ML estimates for known or invented materials

When the Ge(110)–ScIn3 interface is calculated with ML-r2SCAN with HSE06 band edges (remark: this method failed a lab check), the electron injection barrier is 0.45 eV.
We ran ML-r2SCAN with HSE06 band edges on the AlN(0001)–WP2 interface (remark: this method failed a lab check) and found that its electron injection barrier is 2.31 eV.
When the AlAs(001)–RhPb2 interface is calculated with ML-r2SCAN with HSE06 band edges (remark: this method failed a lab check), the electron injection barrier is 0.98 eV.
We ran ML-r2SCAN with HSE06 band edges on the Ge(111)–ErGa3 interface (remark: this method failed a lab check; 4f levels left out) and found that its electron injection barrier is 0.42 eV.
We ran ML-r2SCAN with HSE06 band edges on the GaN(000-1)–PtSb interface (remark: this method failed a lab check) and found that its electron injection barrier is 1.81 eV.
When the AlN(10-10)–WRh3 interface is calculated with ML-r2SCAN with HSE06 band edges (remark: this method failed a lab check), the electron injection barrier is 3.04 eV.
When the Si(110)–BeCu interface is calculated with ML-r2SCAN with HSE06 band edges (remark: this method failed a lab check), the electron injection barrier is 0.50 eV.
We ran ML-r2SCAN with HSE06 band edges on Cu2As on Si(111), with segregated Mg (remark: this method failed a lab check) and found that its electron injection barrier is 0.48 eV.
When the Si(110)–Ni interface is calculated with ML-r2SCAN with HSE06 band edges (remark: this method failed a lab check), the electron injection barrier is 0.54 eV.
When Pt3In on InGaP2(001) is calculated with ML-r2SCAN with HSE06 band edges (remark: this method failed a lab check), the electron injection barrier is 0.92 eV.
When the AlN(0001)–Zr2Cu interface is calculated with ML-r2SCAN with HSE06 band edges (remark: this method failed a lab check), the electron injection barrier is 2.87 eV.
We ran ML-r2SCAN with HSE06 band edges on the ZnO(10-10)–YNi3 interface (remark: this method failed a lab check) and found that its electron injection barrier is -0.31 eV.